Properties predicted by machine learning for materials that may not exist (not first-principles results)

crystal & space group & theory & remark & result \\
\hline
amorphous 89.5SiO$_2$–10.5Lu$_2$O$_3$ (mol%) & - & ML-r2SCAN+rVV10 & a learned potential made the glass & energy of formation ΔE$_f$ -3.09 eV atom⁻¹ \\
Se$_3$O$_9$(41-50) surface & R3m & ML-r²SCAN & - & γ$_{surf}$ 0.13 J m-2 \\